formula & symmetry & functional & below-bandgap Fresnel reflectance \\
\hline
rhombohedral Ag11Be2BiF18 & R32 & ML-HSE06 hybrid DFT & 0.0653 \\
Mg7Mn5V4O16 & P-4m2 & ML-r2SCAN meta-GGA & 0.134 \\
K2MgZrF8 & P-3m1 & ML-HSE06 hybrid DFT & 0.0291 \\
LiTm2Al2CuS7 & P21 & ML-HSE06 hybrid DFT & 0.154 \\
rhombohedral IrK2La2O7 & R-3c & ML-HSE06 hybrid DFT & 0.128 \\
orthorhombic In2S4Te4Zn5 & Pmm2 & ML-HSE06 hybrid DFT & 0.195 \\
orthorhombic CKNO & Pbcm & ML-HSE06 hybrid DFT & 0.0412 \\
Sr2B2AsP3O16 & P212121 & ML-HSE06 hybrid DFT & 0.0518 \\
Sr3Sc2S6 & I4/mmm & ML-HSE06 hybrid DFT & 0.142 \\
orthorhombic AgCdO4V & Cmcm & ML-HSE06 hybrid DFT & 0.120 \\
monoclinic As2CuO8Pb & Pc & ML-HSE06 hybrid DFT & 0.101 \\
tetragonal Ba2FO4RbTi & I4/mcm & ML-r2SCAN meta-GGA & 0.085 \\
KAlTe2 & I-42d & ML-HSE06 hybrid DFT & 0.150 \\
rhombohedral CaO12Se3Ti & R3c & ML-r2SCAN meta-GGA & 0.078 \\
tetragonal As5Cr3CsLi3O19 & I-4 & ML-HSE06 hybrid DFT & 0.079 \\
MgCuSbRuO8 & P-1 & ML-r2SCAN+U and HSE06 & 0.208 \\